Machine-learning estimates, not calculations

Task: estimate the ML-predicted r²SCAN+rVV10 result for orthorhombic ZrPtGe(001) with a hexagonal Be(10-11) overlayer.
Answer: W_sep 3.3 J/m^2

Task: estimate the ML-predicted r²SCAN+rVV10 result for trigonal CdAs2O6(10-10) with a tetragonal HfO2(001) overlayer.
Answer: W_sep 1.5 J/m^2

Task: estimate the ML-predicted r²SCAN+rVV10 result for orthorhombic RuSb2(010) with an orthorhombic SrGa2Te4(010) overlayer.
Answer: W_sep 0.4 J/m^2

Task: estimate the ML-predicted r²SCAN+rVV10 result for tetragonal Ti5Si4(001) with a cubic V3Sb(100) overlayer.
Answer: W_sep 4.7 J/m^2

Q: What does ML-predicted r²SCAN+rVV10 give for trigonal MgBe2N2(10-11) with a bcc Cs(100) overlayer (remark: this method failed a lab check: work of separation)?
A: The W_sep is 0.2 J/m^2.

Task: estimate the ML-predicted r²SCAN+rVV10 result for delafossite CuCrO2(1-102) with a tetragonal WB(001) overlayer (remark: this method failed a lab check: work of separation).
Answer: W_sep 2.2 J/m^2

Q: What does ML-predicted r²SCAN+rVV10 give for CsCl-type HoHg(100) with a bcc Cr(100) overlayer?
A: The W_sep is 2.6 J/m^2.

Task: estimate the ML-predicted r²SCAN+rVV10 result for spinel ZnAl2S4(100) with a trigonal Hf2N2S(01-11) overlayer.
Answer: W_sep 0.8 J/m^2